Approximate values from a learned model for possibly hypothetical materials (not simulated directly).

Crystal; Space group; Method; Ideal solar cell efficiency for a 0.5 μm thick absorber with direct absorption only [%]
orthorhombic Pb3SrBr8; Fddd, No. 70; ML-r2SCAN shifted to the HSE06 gap+SOC; 2.0
rhombohedral ScRhO3; R3m, No. 160; ML-r2SCAN+U shifted to the HSE06 gap; 2.1
rhombohedral Sr3LuB3O9; R-3, No. 148; ML-r2SCAN shifted to the HSE06 gap; 0.0
Sr4U2Te8PdPt; Cc; ML-r2SCAN+rVV10 shifted to the HSE06 gap; 27.0